crystal	functional	interface energy [J/m²]
interface between CuAl2 and Ga2AsSb (110)	ML-r2SCAN	0.80
NbC on Si(111), with segregated Pt	ML-r2SCAN	0.22